Estimates, from a fitted model

# ML-estimated elastic stiffness c_12 [GPa]; ML-estimated total thermal conductivity [W/(m K)]; ML-estimated highest phonon frequency ω_max [cm⁻¹]; ML-estimated volume per atom V₀ [Å³ per atom]; ML-estimated bulk modulus [GPa]
Pd-Ni compound Pd0.83Ni0.17: 154, 75, 236, 14.20, 187
Mo-V compound Mo0.82V0.18: 157, 130, 281, 15.14, 243
BaBrNaO9Ta2: 59, 1.3, 936, 14.99, 60
Ca-Cd compound CaCd (No. 221): 27.9, 70, 140, 27.9, 35.3
Al-In-Mn-Ta compound Al0.784In0.016Mn6.32Ta0.88: 53, 6.4, 349, 12.99, 142
Ge0.06W0.94: 222, 32, 267, 15.63, 318
Rb2NaBiCl6 (rubidium sodium bismuth chloride): 12.2, 0.51, 261, 30.5, 19.5
Li4Ga3Br13 (lithium gallium bromide): 7.3, 0.9, 378, 28.8, 14.0